Properties predicted by machine learning for known or invented materials (not calculations).

When VAs2O7 in P21 is calculated with ML-r2SCAN, the average LTC at 300 K excluding isotope scattering, from r2SCAN Boltzmann transport calculations is 2.74 W/(m·K).
We ran ML-RPBE on the (100) Na8LaSc3Cr9Cu27 surface in No. 127 and found that its E_ads(H) from RPBE is -0.53 eV.
When the (21-31) MgGe(AlO3)2 surface in No. 148 is calculated with ML-r2SCAN, the VBM depth below vacuum is 6.93 eV.
When Lu6HfS11 in No. 36 is calculated with ML-PBE0, the εs is 13.9.
When BiGaF6 in No. 148 is calculated with ML-HSE06, the ε∞ is 2.45.
When non-crystalline B0.62Hf0.23Ta0.15O1.76 is calculated with ML-r2SCAN (remark: a learned potential made the glass), the ε(0) is 8.3.
When ScAl5Pd2 in No. 148 is calculated with ML-r2SCAN, the free-carrier plasma frequency is 3.95 eV.
When the (21-30) AgScTe2 surface in No. 194 (from the bulk band edges) is calculated with ML-r2SCAN, the VBM depth below vacuum is 5.09 eV.
We ran ML-r2SCAN+rVV10 on SmBr3 in No. 63 and found that its effective hole mass is 1.12 m0.
We ran ML-r2SCAN with HSE06 band edges on a vacancy on the Ba sublattice in Ba2InNbO6 in No. 14 (at the chemical potential limit most favorable to the defect) (remark: further charges may be stable) and found that its formation energy (EF = Eg/2) is 0.38 eV.
We ran ML-r2SCAN on the (100) Ni4Ti3O10 surface in No. 139 (from the bulk band edges) and found that its VBM depth below vacuum is 6.11 eV.
When the (410) Np2O surface in No. 62 is calculated with ML-r2SCAN+rVV10, the electron work function is 3.04 eV.
We ran ML-r2SCAN+rVV10 on a cubic CdF2(110)/hexagonal ScB2(0001) junction (remark: this method failed a lab check) and found that its work of separation is 3.55 J m⁻².
We ran ML-r2SCAN+rVV10 on a trigonal Te(10-10)/orthorhombic CrB(010) junction (remark: this method failed a lab check) and found that its work of separation is 2.81 J m⁻².
When a-Fe0.67B0.23Ir0.1 is calculated with ML-r2SCAN (remark: a learned potential made the glass), the ρ is 8.92 g/cm^3.
We ran ML-r2SCAN on Fe and W on each other's sites in FeW7 in No. 229 (charge: 0) and found that its formation energy of a pair of neighbouring anti-site defects is 0.49 eV.
When Na2SrCaHg2Bi2 in No. 122 is calculated with ML-HSE06, the predicted bandgap energy is 0.48 eV.
When amorphous Te59Al22Y19 oxide is calculated with ML-r2SCAN (remark: a learned potential made the glass), the ε(0) is 15.2.
We ran ML-r2SCAN on LaCuCaP2 in No. 156 and found that its εs is 23.3.
We ran ML-r2SCAN+D3 on non-crystalline Te0.52Ge0.44Sb0.04 (remark: a learned potential made the glass) and found that its energy of formation per atom is 0.05 eV/atom.
We ran ML-r2SCAN with HSE06 band edges on PtAl2 on 6H-SiC(000-1) (remark: this method failed a lab check) and found that its Ec − EF at the interface is 1.24 eV.
When a dilute Mo solute in Ti in No. 194 is calculated with ML-r2SCAN, the solution energy E_sol (elemental solute reference) is 0.59 eV.
We ran ML-HSE06 on C7H4N3OGd in No. 2 and found that its predicted bandgap energy is 3.55 eV.
When K(110) on Y2Si2O7(110) (thortveitite structure) is calculated with ML-r2SCAN+rVV10 (remark: this method failed a lab check), the work of separation is 0.43 J m⁻².